Rough figures, taken from calculations and perturbed at random.

Checked the approximate hybrid DFT (HSE06) binding energy Eb (isolated defects minus complex) for (La_Hf-Mg_Hf)⁻ from La_Hf⁻ + Mg_Hf⁰ for La on Hf's site next to Mg on Hf's site in monoclinic HfO2 (P21/c) (remark: the host may rearrange around La_Hf–Mg_Hf(-1)) and got about 0.74 eV.
For Nb on Zr's site next to Sr on Zr's site in monoclinic ZrO2 (P21/c), we find the approximate hybrid DFT (HSE06) binding energy Eb (isolated defects minus complex) for (Nb_Zr-Sr_Zr)⁻ from Nb_Zr⁺ + Sr_Zr²⁻ to be 0.46 eV.
According to approximate hybrid DFT (HSE06), the binding energy Eb (isolated defects minus complex) for Fermi energy at the conduction band edge for the N_i–O_C complex in 4H-CSi (remark: O_C–N_i(0) can rearrange into a lower defect; O_C–N_i can rearrange into a lower defect; N_i can rearrange into a lower defect) equals 1.9 eV.
For a system consisting of the N_O–Al_Hf complex in baddeleyite-type HfO2 (remark: the host may rearrange around N_O(+3)), the approximate DFT (r2SCAN) binding energy Eb (isolated defects minus complex) for (Al_Hf-N_O)²⁺ from Al_Hf⁻ + N_O³⁺ is about 2.28 eV.
The approximate hybrid DFT (HSE06) number for the binding energy Eb (isolated defects minus complex) for (Cl_S-O_S)⁰ from Cl_S⁰ + O_S⁰ of Cl on S's site next to O on S's site in 2H-MoS2 (P63/mmc) is -0.16 eV.
If approximate hybrid DFT (HSE06) is used for Li on Mg's site next to Na on Mg's site in MgO (Fm-3m), the resulting binding energy Eb (isolated defects minus complex) for Fermi energy at mid-gap is about -0.24 eV.
Applied to the Cd_Ga–Cd_Ga complex in wurtzite GaN, approximate DFT (r2SCAN) gives the binding energy Eb (isolated defects minus complex) for (Cd_Ga-Cd_Ga)⁰ from Cd_Ga⁰ + Cd_Ga⁰ as -0.13 eV.
Property: binding energy Eb (isolated defects minus complex) for (V_Ga-V_P)²⁻ from V_Ga³⁻ + V_P⁺; system: a vacancy of Ga next to a vacancy of P in zinc-blende GaP (F-43m) (remark: v_Ga can rearrange into a lower defect; v_P can rearrange into a lower defect); approximate DFT (r2SCAN) value: 2.35 eV.
For the binding energy Eb (isolated defects minus complex) for (B_N-V_N)⁺ from B_N⁰ + V_N⁺ of B on N's site next to a vacancy of N in h-BN (P63/mmc), approximate PBE0 yields 1.2 eV.
For a system consisting of Se on Si's site next to Te on Si's site in diamond cubic Si (Fd-3m), the approximate DFT (r2SCAN) binding energy Eb (isolated defects minus complex) for (Se_Si-Te_Si)²⁺ from Se_Si⁺ + Te_Si⁺ is about 0.98 eV.
Applied to the H_i–Y_Zr complex in m-O2Zr, approximate hybrid DFT (HSE06) gives the binding energy Eb (isolated defects minus complex) for Fermi energy at the conduction band edge as about 0.4 eV.
Density functional theory with approximate hybrid DFT (HSE06) puts the binding energy Eb (isolated defects minus complex) for (Mo_In-Zr_In)³⁺ from Mo_In²⁺ + Zr_In⁺ for the Zr_In–Mo_In complex in bixbyite In2O3 at about -0.9 eV.
Checked the approximate PBE0 binding energy Eb (isolated defects minus complex) for (Ga_Hf-V_O)⁺ from Ga_Hf⁻ + V_O²⁺ for the V_O–Ga_Hf complex in HfO4Zr (Pc, No. 7, alloy with ordered site occupancy) and got 1.01 eV.
As for Hf on Al's site next to Si on Al's site in θ-Al2O3 (C2/m), the binding energy Eb (isolated defects minus complex) for (Hf_Al-Si_Al)⁰ from Hf_Al⁻ + Si_Al⁺ with approximate hybrid DFT (HSE06) comes out at about 0.84 eV.
We report the approximate DFT (r2SCAN) binding energy Eb (isolated defects minus complex) for (S_O-Ta_Hf)⁵⁺ from S_O⁴⁺ + Ta_Hf⁺ for the Ta_Hf–S_O complex in monoclinic HfO2 (remark: S_O–Ta_Hf(+5) may not be converged; the host may rearrange around S_O–Ta_Hf(+5); a level of S_O–Ta_Hf may be missing) as about -1.23 eV.
The approximate DFT (r2SCAN) result for the binding energy Eb (isolated defects minus complex) for (C_O-Mg_Hf)⁺ from C_O³⁺ + Mg_Hf²⁻ of C on O's site next to Mg on Hf's site in HfO2 (Pca21) is 2.32 eV.
The approximate DFT (r2SCAN) data give the binding energy Eb (isolated defects minus complex) for (N_O-Sc_Hf)⁴⁺ from N_O⁵⁺ + Sc_Hf⁻ for the Sc_Hf–N_O complex in HfO4Zr (Pc, No. 7, alloy with ordered site occupancy) (remark: the host may rearrange around N_O–Sc_Hf(+4); the host may rearrange around N_O(+5); N_O(+5) may not be converged) as 1.65 eV.
